Surrogate-model predictions

monoclinic HfO2, interstitial Cu atom with an interstitial Co atom as its nearest neighbour | surrogate HSE06 | binding energy (positive if they attract) (Co_i(+3) + Cu_i(+2) → Co_i–Cu_i(+5)): -1.02 eV
monoclinic ZrO2, O at an interstitial site directly beside the Ga_Zr substitutional defect | estimated HSE06 (remark: shallow levels aren't counted) | ε(+1/0) referenced to the valence band edge: 1.39 eV
GaAs in F-43m, 0 state of Pd in interstitial configuration, zinc-blende | surrogate r2SCAN | migration barrier: 0.36 eV
monoclinic Ga2O3, Mg substituting for Ga and interstitial F side by side | surrogate HSE06 (remark: shallow levels aren't counted) | location of ε(0/-1) above the valence band edge: 1.27 eV